# Estimates from a network trained on simulations for possibly hypothetical materials

Within ML-r2SCAN+rVV10 with HSE06 band edges, a tetragonal CuGaS$_{2}$(110)/cubic BaTe(100) heterostructure is found to have a valence band step from BaTe to CuGaS$_{2}$ of -0.11 eV.
Within ML-r2SCAN+rVV10 with HSE06 band edges, the TaN(10$\bar{1}$0) (P$\bar{6}$2m)/orthorhombic SrHfO$_{3}$(010) interface (remark: this method failed a lab check) is found to have a Schottky barrier to the conduction band of 1.73 eV.
the Mg-terminated KMgF$_{3}$(001)–Sr(111) interface was studied in ML-r2SCAN+rVV10 (remark: this method failed a lab check), where its interfacial cleavage energy equals 0.50 J m-2.
Within an ML model of a dielectric-dependent hybrid + SOC, the β-AlGaO$_{3}$–β-Ga$_{2}$O$_{3}$ heterointerface, (001) orientation, at the in-plane lattice constant of β-Al$_{0.75}$In$_{0.25}$GaO$_{3}$ (remark: this method failed a lab check) is found to have a valence band step from β-Ga$_{2}$O$_{3}$ to β-AlGaO$_{3}$ of -0.10 eV.
Pnma LaGaO3(100) on Pm-3m BaZrO3(100) was studied in ML-r2SCAN+rVV10 (remark: this method failed a lab check), where its work of separation (WoS) equals 1.90 J m-2.
Within ML-r2SCAN with HSE06 band edges, the Pd$_{3}$B/H-terminated diamond(110) contact (remark: this method failed a lab check) is found to have a Schottky barrier to the conduction band of 4.87 eV.
Ag$_{3}$SnTe$_{4}$ (space group I$\bar{4}$2m, #121) was studied in ML-r²SCAN (remark: without LO-TO splitting), where its maximum zone-center phonon frequency (no LO-TO splitting) equals 173 cm⁻¹.
Within ML-r2SCAN+D3, amorphous Ge60Si5Se26Te9 (remark: a learned potential made the glass) is found to have an estimated bandgap without tail states of 1.22 eV.
Within ML-r²SCAN, Zr3Ti4Mn3As5 (space group P63/mmc) is found to have an estimated bandgap of 0.00 eV.
a crystalline Ta$_{3}$V electrode on a-ZrO$_{2}$ was studied in ML-r²SCAN (remark: a learned potential made the glass), where its unrelaxed W$_{ad}$ equals 3.79 J m-2.
Within ML-RPBE, the (210) surface of Au6Ta2Ga (space group P42/mnm) is found to have a RPBE adsorption energy of OH of -1.06 eV.
Within ML-r2SCAN, quasi-harmonic to first order, LaN$_{2}$ (space group I4/mmm, #139) is found to have a mean linear thermal expansion coefficient at 300 K from r2SCAN of 13.5 10⁻⁶/K.